Please note that all values here are machine-learned estimates of the indicated method's results, not actual calculations or measurements. Some random noise has been added.

Based on ML-estimated r2SCAN+rVV10, the relaxed work of separation (impurity left on the energetically preferred surface) for the interface between Nb(110) and TiAl-ended antiperovskite-type Ti3AlN(111) containing 7.4 Mn atoms per square nanometre (remark: this method has passed no lab check, and failed one on pairs that react) is estimated at 4.5 J/m2.
With ML-estimated r2SCAN, the segregation energy (dopant energy at the best interface site minus that inside the semiconductor) for In substituting for Si at the interface of YIn3 (relaxed from COD 1539399) on Si(001) (remark: an idealized interface) is about -1.6 eV.
ML-estimated r2SCAN puts the work of adhesion (energy per area to part the interface into relaxed surfaces, leaving the impurity where the energy is lower) for N-ended antiperovskite-type Ti3AlN(001) coated with Cr(110), with 4.0 B atoms per square nanometre at the boundary (remark: not checked against measurements) at 4.44 J/m2.
We consider an interstitial F atom sitting between the RuO2 (rutile type) film and the Si(110) surface (remark: an idealized interface), for which the ML-estimated r2SCAN interface segregation energy (referenced to the dopant inside the semiconductor, negative if the best interface site attracts it) is about -1.9 eV.
